Formula	Functional	Remark	Result
CdSSe (Se content 18.75%)/CdSe interface on a (001) InP substrate	ML-HSE06 + SOC	this method failed a lab check	CBO (CdSe − CdS0.8125Se0.1875) -0.11 eV
GaP/InGaP (In content 93.75%) interface on a (110) GaAs substrate	ML-HSE06 + SOC	this method failed a lab check	CBO (In0.9375Ga0.0625P − GaP) -0.21 eV
In0.6875Ga0.3125As0.625Sb0.375/In0.625Al0.1875Ga0.1875As0.375Sb0.625 interface on a (001) GaSb substrate	ML-HSE06 + SOC	this method failed a lab check	CBO (In0.625Al0.1875Ga0.1875As0.375Sb0.625 − In0.6875Ga0.3125As0.625Sb0.375) 0.39 eV
AlGaN (Al content 25%)/MgZnO (Mg content 31.25%) interface on a (0001) GaN substrate	ML-HSE06 + SOC	this method failed a lab check	CBO (Mg0.3125Zn0.6875O − Al0.25Ga0.75N) -0.25 eV